Output of a DFT surrogate for possibly hypothetical materials

1. EuFeH (Pmma), (001) surface: ML-DFT-r2SCAN tensile surface stress τ averaged over in-plane directions 0.34 N/m